Estimates, from a fitted model

Columns: ML-estimated fundamental gap [electronvolts]; ML-estimated thermal conductivity [W/m·K]
Ba0.8Sn0.2Ag2GeS4: 2.02 0.440
Mg2PdO4: 2.08 8.2
Ni0.3Cu0.7O: 1.43 6.2
Cs2Mg0.26Hg5.74Se7: 1.16 0.366
K3PO4: 6.10 1.57
K4CdI6: 4.10 0.464
La2V0.98P0.02CoO6: 0.33 2.21
Mn3Nb6W2Se25: 0.81 2.37
K3Sn7Ga3S20: 2.61 1.12
HoVTeO6: 2.99 1.84
KNi4(BO3)3: 3.44 4.79
Cr2SnSe3F2: 1.08 2.30
SiTc4H9I2: 2.04 2.18
hexagonal Sn0.09Ge2.91N4 (#176): 3.08 29.8
Sn0.41Pb0.59Se: 0.10 1.24
AgCaCrO4: 1.55 1.81